Surrogate-model predictions

Formula, Space group, System, Functional, Remark, Result
monoclinic HZO (HfZrO4), Pc, "P-Ge pair (PZr–GeHf), compositionally ordered alloy", surrogate HSE06 hybrid DFT, shallow levels aren't counted, trap depth Ec − Et (5−/3−) 0.36 eV
ferroelectric orthorhombic hafnium oxide, -, H-Mo pair (H_i–Mo_Hf), estimated HSE06 hybrid DFT, -, "binding energy Eb (Fermi level in the middle of the gap, positive means attraction) -0.04 eV"
indium phosphide (InP), -, "migration of the C_P–V_P pair, neutral charge state", ML-estimated r2SCAN meta-GGA, -, migration barrier 2.19 eV
zinc oxide (ZnO), -, Ni-vacancy pair (Ni_i–V_Zn), estimated HSE06 hybrid DFT, shallow levels aren't counted, acceptor ionization energy (1−/0) 1.85 eV